ML-r2SCAN predicts that amorphous Si82B10Y8 oxynitride with 20% N (remark: a learned potential made the glass) has a static dielectric constant of 5.48.

ML-HSE06+SOC gives the interface of GaAsSb (56.25% Sb) with In$_{0.1875}$Al$_{0.6875}$Ga$_{0.125}$As on a (001) InP substrate (remark: this method failed a lab check) an electron barrier from the first layer into the second of 0.25 eV.

ML-HSE06+SOC gives the interface of InAsP (75% P) with InAlP (62.5% In) on a (001) InP substrate (remark: this method failed a lab check) an electron barrier from the first layer into the second of 0.61 eV.

ML-r2SCAN gives the (101) surface plane of TcMoZr (space group Imma, #74) a surface energy of 2.76 J/m².

ML-r2SCAN gives GaAl$_{2}$Mg$_{3}$PS$_{3}$N$_{2}$ (space group P2$_{1}$/c, #14) an electronic permittivity by r2SCAN of 4.80.

ML-r²SCAN+rVV10 predicts that Ti (0001)/PdZnO$_{2}$ (0001) (R$\bar{3}$m), coincidence cell 3 (remark: this method failed a lab check) has a work of separation of 6.59 J/m².

ML-r2SCAN predicts that the (11$\bar{3}$) surface plane of HfZnPr$_{2}$O$_{6}$ (space group P2$_{1}$/c, #14) (remark: 4f levels left out) has an ionization potential of 6.03 eV.

ML-r²SCAN+rVV10 gives LiMn$_{3}$Ge$_{3}$Pt$_{2}$S$_{15}$ (space group R3, #146) a shear modulus of 25.5 GPa.

an ML model of a dielectric-dependent hybrid+SOC predicts that SrSnO3/NaSbO3 on SrTiO3(001) (remark: this method failed a lab check) has a hole barrier from the first layer into the second of 0.15 eV.

ML-HSE06 predicts that K8Na3SbI4Cl10 (space group P6322) has a predicted band gap of 3.85 eV.

ML-r²SCAN+rVV10 predicts that HfS$_{3}$ (001)/Mg$_{3}$ScN$_{3}$ (10$\bar{1}$0) (P6$_{3}$/mmc) (remark: this method failed a lab check) has a work of separation of 0.67 J/m².

ML-r²SCAN+rVV10 predicts that C$_{28}$H$_{34}$N$_{8}$O$_{8}$S$_{2}$ (space group P$\bar{1}$, #2) has a mean electron mass of 8.9 electron masses.